Estimates, from a fitted model

compound | ML-estimated specific resistance [μΩ cm]
FeNi3C: 90
BaSr: 37
YSiPt (I4_1md): 77
Fe5B2Rh: 100
BaCa2Mn2: 120
Nb3Sb2S5: 180
Cu5Ti: 33
Na0.43Al0.98Si1.57Ga0.014 (P4/nmm): 130
Bi8Ir2Se: 260
Tb4Ni7Sb6: 57
YFe4As12: 340
Mg2Ni3B6: 36
Mn3Si3Ag2: 110
Zr(MnSn)2: 150
EuNiRu3: 74
Bi2Hg3: 130
Hf2Te3: 160
CeRu2S2: 160
Ti6Pb5: 170
GdB0.8Ga3.2: 45
Hf2GeCo (P6_3/mmc): 80
PdAsMg: 70
Zr2GeC (P6_3/mmc): 37
MgNi2As2: 34